Estimates from a network trained on simulations for known or invented materials:

With ML-r²SCAN+rVV10, we obtain for bcc W(100)/cubic BeSe(110) (remark: this method failed a lab check) a work of separation of 2.11 J/m².
With ML-r²SCAN+rVV10, we obtain for tetragonal MgF$_2$(101)/bcc W(110) (remark: this method failed a lab check) a work of separation of 1.09 J/m².
With ML-r²SCAN+rVV10, we obtain for orthorhombic CaNb$_2$O$_4$(010)/monoclinic YTaO$_4$(001) (remark: this method failed a lab check) a work of separation of 0.97 J/m².
With ML-r²SCAN+rVV10, we obtain for tetragonal ZrH$_2$(101)/cubic SrN$_2$O$_6$(100) (remark: this method failed a lab check) a work of separation of 2.13 J/m².
Calculations on fcc Cu(100)/cubic TiNiSn(110), fit 2 with ML-r²SCAN+rVV10 (remark: this method failed a lab check) yield a work of separation of 3.07 J/m².
Calculations on trigonal Ti$_2$O(10$\bar{1}$0)/cubic TiNiSn(100), fit 2 with ML-r²SCAN+rVV10 (remark: this method failed a lab check) yield a work of separation of 3.60 J/m².
Calculations on trigonal NiTe$_2$(0001)/tetragonal ZrH$_2$(112), fit 3 with ML-r²SCAN+rVV10 (remark: this method failed a lab check) yield a work of separation of 1.45 J/m².
With ML-r²SCAN+rVV10, we obtain for cubic HoTl(110)/chalcopyrite AgInTe$_2$(001), fit 3 (remark: this method failed a lab check) a work of separation of 1.53 J/m².
Calculations on delafossite PtCoO$_2$(0001)/cubic PbS(100), fit 3 with ML-r²SCAN+rVV10 (remark: this method failed a lab check) yield a work of separation of 2.98 J/m².
With ML-r²SCAN+rVV10, we obtain for tetragonal Rb$_2$CaH$_4$(001)/monoclinic Sc$_2$Si$_2$O$_7$(010) (remark: this method failed a lab check) a work of separation of 1.10 J/m².
With ML-r²SCAN+rVV10, we obtain for cubic ZrMo$_2$(111)/tetragonal InGaP$_2$(112) [zincblende (110)], fit 2 (remark: this method failed a lab check) a work of separation of 3.40 J/m².
Calculations on cubic ScPdSb(110)/rock-salt NaI(100) with ML-r²SCAN+rVV10 (remark: this method failed a lab check) yield a work of separation of 0.54 J/m².
With ML-r²SCAN+rVV10, we obtain for β′-TaRu(101)/MoAs$_2$(010) [Cmc2$_1$] (remark: this method failed a lab check) a work of separation of 2.77 J/m².
Calculations on monoclinic Ni$_3$Sn$_4$(001)/orthorhombic FeB(001) with ML-r²SCAN+rVV10 (remark: this method failed a lab check) yield a work of separation of 2.73 J/m².
Calculations on cubic ZnSe(110)/cubic BAs(110) with ML-r²SCAN+rVV10 (remark: this method failed a lab check) yield a work of separation of 0.78 J/m².
Calculations on rhombohedral InGaZnO$_4$(11$\bar{2}$0)/tetragonal BaS$_3$(001) with ML-r²SCAN+rVV10 (remark: this method failed a lab check) yield a work of separation of 0.66 J/m².